Machine-learning estimates, not calculations

compound	theory	remark	ideal work of separation (W$_{sep}$) [J m-2]
Ti(0001) on a PbTe(110) substrate	ML-r²SCAN+rVV10	this method failed a lab check: work of separation	2.05
Ti$_8$C$_5$(01$\bar{1}$5) on a Na(110) substrate	ML-r²SCAN+rVV10	-	1.14